ML-HSE06+SOC predicts that the Si/Ge0.84375Si0.15625 interface grown on Si(110) (remark: this method failed a lab check) has a hole barrier from the first layer into the second of -0.90 eV.

ML-HSE06+SOC gives the AlSb0.125P0.875/Ga0.75Al0.25P interface grown on In0.375Ga0.625P(001) (remark: this method failed a lab check) a hole barrier from the first layer into the second of -0.08 eV.

ML-HSE06+SOC gives the Ge/Ge0.59375Si0.40625 interface grown on Si0.71875Ge0.28125(001) (remark: this method failed a lab check) a hole barrier from the first layer into the second of 0.44 eV.

ML-HSE06+SOC gives the Zn0.75Hg0.25Se/InP0.875As0.125 interface grown on InP(001) (remark: this method failed a lab check) a hole barrier from the first layer into the second of -0.16 eV.

ML-HSE06+SOC gives the In0.8125Al0.1875As0.5P0.5/Ge interface grown on GaAs(001) (remark: this method failed a lab check) a hole barrier from the first layer into the second of -0.66 eV.

ML-HSE06+SOC gives the Ga0.4375In0.5625As/GaSb0.5As0.5 interface grown on InP(110) (remark: this method failed a lab check) a hole barrier from the first layer into the second of -0.36 eV.

ML-HSE06+SOC predicts that Al0.8125Ga0.1875As0.5625P0.4375/AlAs0.8125P0.1875 on In0.25Al0.75P(001) (remark: this method failed a lab check) has a hole barrier from the first layer into the second of -0.05 eV.

ML-HSE06+SOC gives the Cd0.9375Zn0.0625Se/Al0.3125Ga0.6875As0.5625Sb0.4375 interface grown on GaSb(001) (remark: this method failed a lab check) a hole barrier from the first layer into the second of -1.15 eV.

ML-HSE06+SOC predicts that Zn0.375Cd0.625Se/AlSb on InP(001) (remark: this method failed a lab check) has a hole barrier from the first layer into the second of -1.39 eV.

ML-HSE06+SOC predicts that ZnTe/Cd0.5625Mg0.4375S0.5Se0.5 on GaAs(110) (remark: this method failed a lab check) has a hole barrier from the first layer into the second of 1.65 eV.

ML-HSE06+SOC predicts that the InSb0.125As0.875/Ga0.8125In0.1875Sb interface grown on InAs(001) (remark: this method failed a lab check) has a hole barrier from the first layer into the second of -0.52 eV.

ML-HSE06+SOC gives the GaP0.5As0.5/InP interface grown on InAs(110) (remark: this method failed a lab check) a hole barrier from the first layer into the second of 0.48 eV.

ML-HSE06+SOC gives the Hg0.5625Cd0.4375S0.25Se0.75/ZnSe interface grown on CdSe(001) (remark: this method failed a lab check) a hole barrier from the first layer into the second of -0.01 eV.

ML-HSE06+SOC predicts that the InAs/AlSb0.4375P0.5625 interface grown on Ge(001) (remark: this method failed a lab check) has a hole barrier from the first layer into the second of 0.35 eV.

ML-HSE06+SOC predicts that the Ga0.375In0.625Sb/In0.0625Al0.375Ga0.5625As interface grown on In0.625Al0.375As(001) (remark: this method failed a lab check) has a hole barrier from the first layer into the second of 1.02 eV.

ML-HSE06+SOC gives the Mg0.375Hg0.625Te/Mg0.5625Hg0.4375Te interface grown on CdTe(001) (remark: this method failed a lab check) a hole barrier from the first layer into the second of 0.21 eV.